Estimates from a network trained on simulations for known or invented materials (not simulated directly)

Calculations on glassy In-Y-Cu-As (27 at.% Y, 20 at.% Cu and 17 at.% As, balance In) with ML-r2SCAN+rVV10 (remark: a learned potential made the glass) yield a ρ of 6.49 g/cm^3.
Calculations on Hf-Zr-Ba-O glass (cation ratio Hf:Zr:Ba = 65:19:16) with ML-r2SCAN+rVV10 (remark: a learned potential made the glass) yield a ρ of 7.83 g/cm^3.
With ML-r2SCAN meta-GGA, we obtain for glassy Fe-Si-Nb (24 at.% Si and 6 at.% Nb, balance Fe) (remark: a learned potential made the glass) a ρ of 6.99 g/cm^3.
Calculations on amorphous Si58Al40Ca2 oxynitride with 31% N with ML-r2SCAN+rVV10 (remark: a learned potential made the glass) yield a ρ of 2.83 g/cm^3.
Calculations on amorphous P73Si23Co4 oxide with ML-r2SCAN+rVV10 (remark: a learned potential made the glass) yield a ρ of 2.55 g/cm^3.
With ML-r2SCAN+rVV10, we obtain for Ba-Si-Ge-O glass (cation ratio Ba:Si:Ge = 44:32:24) (remark: a learned potential made the glass) a ρ of 4.41 g/cm^3.
With ML-r2SCAN+rVV10, we obtain for Hf-Ga-Se-Y glass (25 at.% Ga, 24 at.% Se and 16 at.% Y, balance Hf) (remark: a learned potential made the glass) a ρ of 8.73 g/cm^3.
With ML-r2SCAN+rVV10, we obtain for silicon tungsten oxynitride glass (W/(Si+W) = 0.04, N/(N+O) = 0.05) (remark: a learned potential made the glass) a ρ of 2.46 g/cm^3.
Calculations on glassy Al-Zr-Sr (32 at.% Zr and 12 at.% Sr, balance Al) with ML-r2SCAN meta-GGA (remark: a learned potential made the glass) yield a ρ of 4.18 g/cm^3.
With ML-r2SCAN+rVV10, we obtain for Hf21.2B20.4O29.2N29.2 glass (remark: a learned potential made the glass) a ρ of 6.94 g/cm^3.
Calculations on Al-Ti-Ta-O glass (cation ratio Al:Ti:Ta = 42:32:26) with ML-r2SCAN+rVV10 (remark: a learned potential made the glass) yield a ρ of 5.01 g/cm^3.
Calculations on glassy Co-B-Hf (29 at.% B and 14 at.% Hf, balance Co) with ML-r2SCAN meta-GGA (remark: a learned potential made the glass) yield a ρ of 9.77 g/cm^3.